Surrogate-model predictions

cubic Y2O3 in Ia-3, nearest-neighbor pair of substitutional strontium on the yttrium sublattice and substitutional sulfur on the oxygen sublattice by ML-HSE06 → reaction energy gain for S_O(+4) + Sr_Y(0) → S_O–Sr_Y(+4) 1.3 eV
hexagonal La2O3 in P-3m1, substitutional C on the O site next to C on the O sublattice by ML-HSE06 (remark: shallow levels aren't counted) → ε(-2/-4) − E_V 4.7 eV